Within ML-r²SCAN with HSE06 band edges, TiAl₃ in contact with c-BN(110) (remark: this method failed a lab check) is found to have an n-SBH of 2.85 eV.
Within ML-r²SCAN, amorphous TeO₂–Nb₂O₅ (83.7 mol% TeO₂, 16.3 mol% Nb₂O₅) (remark: a learned potential made the glass) is found to have a static k value of 26.2.
triclinic AgBi₁₂In₁₉O₄₈ (space group No. 2) was studied in ML-r²SCAN, where its K0 equals 107 GPa.
monoclinic C₆H₅N₅ (space group No. 9) was studied in ML-r²SCAN+rVV10, where its effective mass of a hole (m*h) equals 8.1 m₀.
Pb(111) on ZrSi(210) (FeB structure) was studied in ML-r²SCAN+rVV10 (remark: this method failed a lab check), where its interfacial cleavage energy equals 1.33 J/m2.
A (101̄0) slab of hexagonal CuNd₃S₇Sn (space group No. 173) (from the bulk band edges) was studied in ML-r²SCAN (remark: 4f levels left out), where its ionisation energy equals 5.67 eV.
A (011̄2) slab of rhombohedral Cr₆Zn₇ (space group No. 166) was studied in ML-r²SCAN, where its E_vac − EF equals 4.31 eV.
the tetragonal TaO₂(101)/rhombohedral CuRhO₂(011̄2) interface was studied in ML-r²SCAN+rVV10 with HSE06 band edges (remark: this method failed a lab check), where its n-SBH equals 0.96 eV.
Within ML-r²SCAN+rVV10, Im-3m W(110) on Ia-3 Dy2O3(110) (remark: this method failed a lab check) is found to have a work of separation (WoS) of 1.64 J/m2.
Within ML-r²SCAN+rVV10, rhombohedral C₁₂H₃₀ClN₆NaO₆ (space group No. 148) is found to have a predicted energy gap of 4.95 eV.
Al on La's site in La7AlSb8 (space group F-43m) (in the growth that favours it most) was studied in ML-r²SCAN+rVV10 with HSE06 band edges (remark: further charges may be stable), where its formation energy for EF in the middle of the band gap equals 1.44 eV.
triclinic Bi₃O₁₄Zn₆Zr (space group No. 2) was studied in ML-r²SCAN, quasi-harmonic to first order, where its mean linear thermal expansion coefficient at 300 K from r2SCAN equals 7.2 ppm/K.
Within ML-r²SCAN, quasi-harmonic to first order, trigonal As₂O₆Sr (space group No. 162) is found to have a mean linear thermal expansion coefficient at 300 K from r2SCAN of 5.8 ppm/K.
the tetragonal CdSnAs₂(101)/wurtzite-derived Mg₂PN₃(100) interface was studied in ML-r²SCAN+rVV10 (remark: this method failed a lab check), where its work of separation (WoS) equals 0.71 J/m2.
Within ML-HSE06, tetragonal Ca₇Mo₄NiO₃₂W₄ (space group No. 139) is found to have an ion-clamped dielectric constant of 3.45.
monoclinic La₂Ni₂Y₃ (space group No. 12) was studied in ML-r²SCAN, where its formation energy from the elements equals -0.16 eV atom⁻¹.